Task: estimate the ML-r²SCAN result for SiAlON glass (18.8 at.% Si, 18.8 at.% Al, 56.2 at.% O and 6.2 at.% N) (remark: a learned potential made the glass).
Answer: formation energy E_f -2.8 eV atom⁻¹